## CsGa3Te5 (space group P21/c)
ML-r²SCAN+rVV10 results
bulk modulus B: 19 GPa

## telluropalladinite (Pd$_{9}$Te$_{4}$)
ML-r²SCAN results
bulk modulus B: 116 GPa

## AgNCoGa (space group F$\bar{4}$3m)
ML-r²SCAN results
bulk modulus B: 148 GPa

## Sr$_{2}$Mn(BO$_{3}$)$_{2}$ (space group C2/m)
ML-r²SCAN+U results
bulk modulus B: 98 GPa

## Ni5V2Al (space group Cmmm)
ML-r²SCAN results
bulk modulus B: 208 GPa

## intermetallic Pr$_{3}$GaAl$_{4}$ (space group I4/mmm)
ML-r²SCAN results
bulk modulus B: 63 GPa

## intermetallic BaHfPd$_{2}$ (space group P4/mmm)
ML-r²SCAN results
bulk modulus B: 75 GPa

## nickel rhodium platinum germanide Ni$_{2}$RhPtGe$_{2}$ (space group P4mm)
ML-r²SCAN results
bulk modulus B: 208 GPa

## intermetallic ScCo$_{6}$Au$_{6}$ (space group Immm)
ML-r²SCAN results
bulk modulus B: 152 GPa

## Y$_{3}$AlInSn$_{2}$Pd$_{6}$ (space group P1)
ML-r²SCAN results
bulk modulus B: 108 GPa

## nickel tin silicide Ni$_{7}$SnSi$_{2}$ (space group I4/mmm)
ML-r²SCAN results
bulk modulus B: 193 GPa

## intermetallic Ni$_{3}$Ga$_{2}$In (space group P4/mmm)
ML-r²SCAN results
bulk modulus B: 160 GPa